LuCd3AsS7: ML-estimated Debye characteristic temperature = 250 K